## Na2SnGeCl6 (R3)
ML-r2SCAN+SOC results
α (VB spin splitting): 0.0803 eV Å

## LaMoO4Br (P-1)
ML-r2SCAN+SOC results
α (VB spin splitting): 0.0000 eV Å

## C7H6CdN4S2 (P2_1/c)
ML-r2SCAN+SOC results
α (VB spin splitting): 0.0000 eV Å

## Na2BiPaO6 (R3)
ML-r2SCAN+SOC results
α (VB spin splitting): 0.1781 eV Å

## KNaAl2O(AsO4)2 (Pnma)
ML-r2SCAN+SOC results
α (VB spin splitting): 0.0000 eV Å

## Ag3AuS2 (P1)
ML-r2SCAN+SOC results
α (VB spin splitting): 0.1731 eV Å

## La4H4SnCl4O6 (P2_1/c)
ML-r2SCAN+SOC results
α (VB spin splitting): 0.0000 eV Å

## Rb2Sb4Se7 (P2_1/c)
ML-r2SCAN+SOC results
α (VB spin splitting): 0.0000 eV Å

## CsZnPS4 (P21/m)
ML-r2SCAN+SOC results
α (VB spin splitting): 0.0000 eV Å

## SiSbSe2BrO3F8 (Cm)
ML-r2SCAN+SOC results
α (VB spin splitting): 0.0879 eV Å

## rubidium barium chloride (Rb6BaCl8) (Fm-3m)
ML-r2SCAN+SOC results
α (VB spin splitting): 0.0000 eV Å

## FrO3Br (P2/c)
ML-r2SCAN+SOC results
α (VB spin splitting): 0.0000 eV Å